Machine-learning estimates, not calculations

1. Ta(100)/Tm(0001): surrogate r2SCAN+rVV10 W$_{sep}$ 3.34 J m⁻²
2. ScPt(111)/SrHg(100): surrogate r2SCAN+rVV10 W$_{sep}$ 2.22 J m⁻²
3. HfRu(100)/YbIn(110): surrogate r2SCAN+rVV10 W$_{sep}$ 3.38 J m⁻²
4. SrTiO$_3$(100)/PtP$_2$(100): surrogate r2SCAN+rVV10 W$_{sep}$ 1.21 J m⁻²
5. P-3m1 Ta2C(01-11) on I4/mcm BaTe2(101): surrogate r2SCAN+rVV10 (remark: this method failed a lab check: work of separation) W$_{sep}$ 2.19 J m⁻²
6. LaZn$_5$(11$\bar{2}$1)/cubic TaN(100): surrogate r2SCAN+rVV10 W$_{sep}$ 1.82 J m⁻²
7. LaNi$_2$(111)/V$_2$AlC(0001): surrogate r2SCAN+rVV10 W$_{sep}$ 3.09 J m⁻²
8. BaF$_2$(110)/YF$_3$(101): surrogate r2SCAN+rVV10 W$_{sep}$ 0.47 J m⁻²